Calculated results with some random noise added

According to approximate r2SCAN, the +4 state of interstitially diffusing Ti in HfO2 [P21/c] (monoclinic) has a migration barrier (along [1 0 1]) of 2.4 eV.
According to approximate HSE06, the first-neighbour pair formed by Ga at a site normally held by Hf and a single C atom replacing O in HfZrO4 [Pc] (an ordered alloy) has an energy of the +1/-3 transition above the valence band top of 3.59 eV.
At the approximate HSE06 level, the nearest-neighbour configuration of a vacant O site and a single O vacancy in θ-Al2O3 shows a binding energy (positive if they attract) (v_O(-1) + v_O(0) → v_O–v_O(-1)) of 0.61 eV.
At the approximate HSE06 level, substitutional Au on the Si site and the Al-on-Si substitution on neighbouring sites in diamond cubic Si shows a -1/-2 ionization level above the VBM of 1 eV.